Estimated by a model fitted to DFT

Q: What does estimated r²SCAN+rVV10 give for NbSe2(0001) (P6_3/mmc)/Co2FeAl(111) (Fm-3m)?
A: The interfacial work of separation is 1.9 J/m^2.